Approximate values: calculated results with some random noise added.

The predicted (2-/-) thermodynamic transition level above the valence band edge for a substitutional Cu impurity at the Ga site complexed with a substitutional C impurity at the As site in GaAs, using approximate r2SCAN meta-GGA, is about -0.1 eV.
The approximate HSE06 hybrid DFT functional places the (3+/5+) thermodynamic transition level above the valence band edge for a substitutional N impurity at the O site complexed with a substitutional Cl impurity at the O site in monoclinic ZrO2 (P21/c) (remark: Cl_O–N_O(+5) may not be converged) at 1.09 eV.
Approximate r2SCAN meta-GGA (3-/2-) thermodynamic transition level above the valence band edge for a substitutional Be impurity at the Si site complexed with a substitutional B impurity at the Si site in 4H-SiC (P63mc): about 1.3 eV.
For a substitutional Al impurity at the Sn site complexed with a substitutional Al impurity at the Sn site in rutile SnO2 (P42/mnm), approximate HSE06 hybrid DFT gives the (-/0) thermodynamic transition level above the valence band edge as about 0.75 eV.
Density functional theory with approximate HSE06 hybrid DFT puts the (+/2+) thermodynamic transition level above the valence band edge for a Si-site vacancy complexed with a N-site vacancy in Si2N2O (Cmc21) (remark: v_N–v_Si can rearrange into a lower defect) at 0.6 eV.
Property: (-/0) thermodynamic transition level above the valence band edge; system: a substitutional Zr impurity at the Sc site complexed with a substitutional Al impurity at the Sc site in C-type Sc2O3; approximate HSE06 hybrid DFT value: about 5.4 eV.
For a substitutional Ti impurity at the Hf site complexed with a substitutional P impurity at the Si site in hafnon (HfSiO4), we find the approximate r2SCAN meta-GGA (-/0) thermodynamic transition level above the valence band edge to be about 4.69 eV.
The approximate PBE0 (4+/5+) thermodynamic transition level above the valence band edge for a substitutional N impurity at the O site complexed with a substitutional Ge impurity at the Y site in bixbyite Y2O3 (remark: Ge_Y–N_O(+5) may not be converged) is about 0.76 eV.
We consider a Zn-site vacancy in InGaZnO4 (P2/m, alloy in an ordered configuration) (remark: the host may rearrange around v_Zn(+1); a lower state of v_Zn(+1) may be missing), for which the approximate HSE06 hybrid DFT (2-/+) thermodynamic transition level above the valence band edge is 0.87 eV.
Note on P on Si's site next to a vacancy of Si in 3C-SiC (F-43m) (remark: P_Si–v_Si can rearrange into a lower defect): (-/0) thermodynamic transition level above the valence band edge with approximate r2SCAN meta-GGA is about 1.2 eV.
This section concerns a vacancy of O next to a vacancy of O in α-quartz SiO2 (P3221), whose (-/0) thermodynamic transition level above the valence band edge in approximate HSE06 hybrid DFT is 7.57 eV.
Modelling a Si-on-N antisite defect complexed with a substitutional C impurity at the N site in beta-Si3N4 (remark: the host may rearrange around C_N–Si_N(+4); C_N–Si_N(+4) may not be converged; the host may rearrange around C_N–Si_N(+2)) with approximate HSE06 hybrid DFT, one finds that the (2+/4+) thermodynamic transition level above the valence band edge is about -0.06 eV.
Property: (0/2+) thermodynamic transition level above the valence band edge; system: an O-site vacancy complexed with a substitutional Ga impurity at the Al site in alpha-Al2O3 (R-3c); approximate HSE06 hybrid DFT value: about 2.84 eV.
Q: What is the approximate r2SCAN meta-GGA (0/+) thermodynamic transition level above the valence band edge for a substitutional Zn impurity at the Al site complexed with a substitutional Ga impurity at the Al site in AlN? A: about -0.43 eV.
